Estimates, from a fitted model

Columns: ML-estimated bulk modulus [GPa]; ML-estimated formation enthalpy [eV/atom]
Ba₂Al₂O₅ (Ima2, no. 46) = 107 -3.33
PtSeO₅ (Pnma, no. 62) = 48.3 -0.65
Ce₀.₈₆Sm₀.₁₄O₁.₇₅ = 181 -3.83
SrCr₂Sb₂ = 51 -0.44
Zr₀.₀₄Ti₀.₉₆Fe₁.₃₃Sb = 133 -0.45
PTa₉O₂₅ = 198 -3.01
Co₂OC = 188 -0.38
Ga₂Hg₀.₉Zn₀.₁S₄ = 48.6 -0.75
phosphorus mononitride = 59 -0.02
DySe12 = 20.5 -0.32
Ba₀.₆Mg₂.₄MoNbO₈.₅ = 79 -2.77
cobalt indate = 177 -1.75
Sc₀.₉₃Hf₀.₃F₃.₀₇ = 75 -3.95
Ba₀.₀₆Sr₁.₉₄Fe₂O₅ = 126 -2.43
MgAs (Fm-3m, no. 225) = 54 -0.58
Dy₂Al (I4/mmm, no. 139) = 58 -0.37
Sr₂Zn₇P₆ = 67 -0.66
Ca₀.₉₆Mn₇Fe₀.₀₄Sb₁₂ = 56 -0.26
SiCu₃ = 145 -0.09
Re₃B₀.₉Cl₀.₁ = 360 -0.21
tellurium dibromide = 13.2 -0.32
PtRh2P3 = 202 -0.71
HoCo₉V₃ (I4/mmm, no. 139) = 180 -0.17
LaSiPd3 = 113 -0.89